Calculated results with some random noise added

{"compound": "3C-SiC", "system": "B substituting for Si next to substitutional Al on the Si site", "method": "approximate HSE06", "charge-conserving binding energy for Al_Si(-1) + B_Si(-1) → Al_Si–B_Si(-2) [eV]": -0.6}
{"compound": "α-quartz SiO2", "system": "As occupying one Si site directly beside substitutional Ga on the Si site", "method": "approximate HSE06", "binding energy with the Fermi level at the conduction band's bottom [eV]": -0.89}
{"compound": "monoclinic HfO2", "system": "nearest-neighbor pair of Lu replacing a Hf atom and La replacing a Hf atom", "method": "approximate HSE06", "remark": "the host may rearrange around La_Hf–Lu_Hf(0)", "defect-pair binding energy for La_Hf(0) + Lu_Hf(0) → La_Hf–Lu_Hf(0) [eV]": 0.51}
{"compound": "m-ZrO2", "system": "Ca on Zr's site next to N on O's site", "method": "approximate HSE06", "remark": "Ca_Zr–N_O(+5) may not be converged; the host may rearrange around Ca_Zr(0)", "reaction energy gain for Ca_Zr(0) + N_O(+5) → Ca_Zr–N_O(+5) [eV]": 0.64}
{"compound": "Hf0.5Zr0.5O2 in hafnia's polar orthorhombic form, with Hf and Zr in alternate (001) planes", "system": "complex of Y substituting for Hf and the Sr_Hf substitutional defect at nearest-neighbour separation", "method": "approximate HSE06", "remark": "the host may rearrange around Sr_Hf–Y_Hf(+2); the host may rearrange around Sr_Hf(+2)", "complex binding energy, Sr_Hf(+2) + Y_Hf(0) → Sr_Hf–Y_Hf(+2) [eV]": 0.21}
{"compound": "alpha-Al2O3", "space_group": "R-3c", "system": "C_O-V_O pair", "method": "approximate HSE06", "binding energy of the complex formed via C_O(-1) + v_O(0) → C_O–v_O(-1) [eV]": 0.08}
{"compound": "crystalline InGaZnO4, with Ga and Zn ordered in rows", "system": "Sn on the Ga sublattice directly beside H at an interstitial site", "method": "approximate HSE06", "binding energy associated with Sn_Ga(+1) + H_i(+1) → Sn_Ga–H_i(+2) [eV]": -0.87}